Surrogate-model predictions

monoclinic HfO2 [P21/c], Zr on Hf's site next to interstitial vanadium (V, which isn't a vacancy) | ML-HSE06 hybrid DFT | complex binding energy for Zr_Hf[0] + vanadium_i[+] -> (Zr_Hf–vanadium_i)[+] (positive means attraction) 0.1 eV
α-GaN, complex of Mo substituting for Ga and interstitial N | ML-HSE06 | binding energy associated with Mo_Ga(0) + N_i(0) → Mo_Ga–N_i(0) 1.98 eV